Estimates for ideal, clean interfaces

{"formula": "Pm-3m SmRh(111) grown on Im-3m Na(100)", "xc": "ML-estimated r2SCAN+rVV10", "work of separation [J/m²]": 1.36}
{"formula": "P4/mbm Mo3B2(201) on R-3m CuAlO2(01-12)", "xc": "ML-estimated r2SCAN+rVV10", "remark": "this method failed a lab check: work of separation", "work of separation [J/m²]": 1.55}
{"formula": "Fd-3m Ti2C(111) grown on Cmmm BiTi8O7(010)", "xc": "ML-estimated r2SCAN+rVV10", "work of separation [J/m²]": 3.39}
{"formula": "Fd-3m Gd2Sn2O7(110) grown on F-43m AlSb(110)", "xc": "ML-estimated r2SCAN+rVV10", "work of separation [J/m²]": 0.94}
{"formula": "Pm-3m TiTc(111) on Fm-3m SrSe(100)", "xc": "ML-estimated r2SCAN+rVV10", "remark": "this method failed a lab check: work of separation", "work of separation [J/m²]": 1.24}
{"formula": "R-3m GaGeTe(0001) on P63/mmc InSe(0001)", "xc": "ML-estimated r2SCAN+rVV10", "work of separation [J/m²]": 0.26}
{"formula": "Fm-3m Co2MnSi(111) on P63/mmc Hf(10-10)", "xc": "ML-estimated r2SCAN+rVV10", "work of separation [J/m²]": 4.57}
{"formula": "P4/nmm LaCuOS(102) grown on F-43m SiGe(110)", "xc": "ML-estimated r2SCAN+rVV10", "work of separation [J/m²]": 1.54}
{"formula": "Cmcm ScGe(010) grown on C2/m AlNbO4(001)", "xc": "ML-estimated r2SCAN+rVV10", "remark": "this method failed a lab check: work of separation", "work of separation [J/m²]": 1.04}
{"formula": "Fd-3m ZrW2(110) grown on Fm-3m LaMg3(100)", "xc": "ML-estimated r2SCAN+rVV10", "work of separation [J/m²]": 3.09}
{"formula": "Pnma ZrGe(110) grown on Fd-3m LaNi2(100)", "xc": "ML-estimated r2SCAN+rVV10", "work of separation [J/m²]": 2.72}
{"formula": "P-3m1 BaMg2Sb2(0001) grown on R-3m KPrTe2(0001)", "xc": "ML-estimated r2SCAN+rVV10", "work of separation [J/m²]": 0.42}